Estimated by a model fitted to DFT

With ML-estimated HSE06, we obtain for a nearest-neighbor N_O–O_i pair in monoclinic Ga2O3 an Eb for N_O^× + O_i^× ⇌ (N_O–O_i)^× (positive means attraction) of 0.65 eV.

With ML-HSE06, we obtain for Si on Hf's site next to interstitial Cr in monoclinic HfO2 (P21/c) an Eb for Si_Hf^× + Cr_i^× ⇌ (Si_Hf–Cr_i)^× (positive means attraction) of 1.42 eV.

Calculations on a nearest-neighbor Mg_Ge–Mn_i pair in Ge with ML-predicted HSE06 yield an Eb for neutral pair from neutral constituents (positive means attraction) of 2.38 eV.

With ML-estimated HSE06, we obtain for a nearest-neighbor Ge_Al–I_O pair in α-Al2O3 (R-3c, rhombohedral) an Eb for p-type limit, EF = Ev (positive means attraction) of -1.04 eV.

With ML-predicted HSE06, we obtain for a nearest-neighbor Fe_Ga–Ga_i pair in Ga1 N1 an Eb for n-type limit, EF = Ec (positive means attraction) of 1.95 eV.

Calculations on F on N's site next to Sn on B's site in BN (F-43m) with estimated HSE06 yield an Eb for F_N′ + Sn_B′ ⇌ (F_N–Sn_B)′′ (positive means attraction) of 4.42 eV.

Calculations on a nearest-neighbor Cl_S–Li_Mo pair in 2H-MoS2 with surrogate HSE06 yield an Eb for EF = Ev + Eg/2 (positive means attraction) of 1.94 eV.

Calculations on a nearest-neighbor Zn_Ga–Zr_Ga pair in As1 Ga1 with estimated HSE06 yield an Eb for Zn_Ga′ + Zr_Ga^• ⇌ (Zn_Ga–Zr_Ga)^× (positive means attraction) of 0.32 eV.

With estimated HSE06, we obtain for P on C's site next to a vacancy of Si in 4H-SiC (P63mc) an Eb for P_C^• + v_Si′′ ⇌ (P_C–v_Si)′ (positive means attraction) of 3.13 eV.

With ML-HSE06, we obtain for a nearest-neighbor Cd_Si–F_i pair in alpha-quartz SiO2 an Eb for n-type limit, EF = Ec (positive means attraction) of -1.15 eV.

With ML-estimated HSE06, we obtain for a nearest-neighbor Cl_i–Fe_i pair in Al1 N1 an Eb for Cl_i^• + Fe_i^• ⇌ (Cl_i–Fe_i)^•• (positive means attraction) of -0.07 eV.

With ML-estimated HSE06, we obtain for a nearest-neighbor Fe_Zr–N_O pair in monoclinic ZrO2 an Eb for Fe_Zr′ + N_O^••• ⇌ (Fe_Zr–N_O)^•• (positive means attraction) of 1.96 eV.